Rough figures, taken from calculations and perturbed at random.

When Be in the Ni matrix (T = 500 K) is treated with approximate r2SCAN, the ΔG_seg (bulk → GB) is -0.4 eV.
For the ΔG_seg (bulk → GB) for Sc in Al at 600 K, the approximate r2SCAN value is -0.30 eV.
Next is P in Ta at 450 K, where approximate r2SCAN puts the ΔG_seg (bulk → GB) at -2.28 eV.
Approximate r2SCAN puts the ΔG_seg (bulk → GB) for H in Ir at 550 K at about -0.4 eV.
In approximate r2SCAN, the ΔG_seg (bulk → GB) associated with Ir in Ag at 550 K is -0.09 eV.
Approximate r2SCAN ΔG_seg (bulk → GB) for Pt in the Ni matrix (T = 550 K): -0.23 eV.
We report the approximate r2SCAN ΔG_seg (bulk → GB) for Ba in Ir at 750 K as -3.46 eV.
For Sc in Mo at 500 K, the ΔG_seg (bulk → GB) expected from approximate r2SCAN is about -0.62 eV.
Result for Mg in the Pd matrix (T = 650 K), approximate r2SCAN level, ΔG_seg (bulk → GB): -0.16 eV.
For Br in the Au matrix (T = 600 K), the approximate r2SCAN ΔG_seg (bulk → GB) is about -0.6 eV.
With exchange and correlation described by approximate r2SCAN, the ΔG_seg (bulk → GB) for Se in the Ta matrix (T = 600 K) is about -2.97 eV.
The approximate r2SCAN value of the ΔG_seg (bulk → GB) for Ge in Co at 700 K is about -0.68 eV.
The ΔG_seg (bulk → GB) for Os in the Ag matrix (T = 450 K), according to approximate r2SCAN, is about -0.23 eV.
